Task: estimate the ML-r2SCAN result for Si–La–P–Sr–O glass (23.7 at.% Si, 3.8 at.% La, 3.8 at.% P, 3.1 at.% Sr and 65.6 at.% O) (remark: a learned potential made the glass).
Answer: static relative permittivity 6.44

Q: What does ML-r²SCAN+rVV10 with HSE06 band edges give for P63/mmc MnSb(10-10) on F-43m TiPtGe(110) (remark: this method failed a lab check)?
A: The E_c − E_F at the interface is 0.92 eV.

Q: What does ML-r2SCAN give for the (110) surface of SrNdAlGeO6 in I-4 (remark: 4f levels left out)?
A: The ionization potential is 5.65 eV.

Q: What does ML-HSE06 give for Ge2Te3 in P-31c, No. 163?
A: The predicted E_gap is 0.90 eV.

Task: estimate the ML-r2SCAN result for the (0001) face of CsCe2S3 in P-6m2, No. 187.
Answer: work function 1.80 eV

Q: What does ML-r²SCAN+rVV10 give for Cs2InGaSe4 in C2, No. 5?
A: The effective hole mass is 1.64 m0.

Q: What does ML-HSE06 give for Te on La's site in La4O4Te3 in P2221 (remark: further charges may be stable)?
A: The ε(+/0) − E_v is 0.42 eV.

Task: estimate the ML-r²SCAN+rVV10 result for Ti–Sn–La–O glass (17.8 at.% Ti, 10.6 at.% Sn, 5.8 at.% La and 65.7 at.% O) (remark: a learned potential made the glass).
Answer: ρ 5.26 g/cm3

Task: estimate the ML-r²SCAN+rVV10 result for SnGeSeS in Pmn2_1, No. 31.
Answer: electron effective mass m* 0.33 m0

Task: estimate the ML-r²SCAN with HSE06 band edges result for a ScSn2 contact on CdZnTe2 (001) (remark: this method failed a lab check).
Answer: E_c − E_F at the interface 0.34 eV

Task: estimate the ML-r²SCAN with HSE06's shift result for Hf–Si–Ca–O glass (18.3 at.% Hf, 12.8 at.% Si, 3.4 at.% Ca and 65.5 at.% O) (remark: a learned potential made the glass; this method failed a lab check).
Answer: predicted Tauc bandgap E_g 5.90 eV

Task: estimate the ML-HSE06 + spin-orbit coupling result for In0.5625Ga0.4375As0.875P0.125/In0.6875Ga0.3125As0.75Sb0.25 on InP(001) (remark: this method failed a lab check).
Answer: conduction band offset of In0.6875Ga0.3125As0.75Sb0.25 with respect to In0.5625Ga0.4375As0.875P0.125 -0.06 eV